formula & functional & remark & conduction band step from Si$_{0.96875}$Sn$_{0.03125}$ to Ge [eV] \\
\hline
Sn$_{0.03125}$Si$_{0.96875}$/Ge heterojunction, pseudomorphic on GaAs(001) & ML-HSE06+SOC & this method failed a lab check & 0.6 \\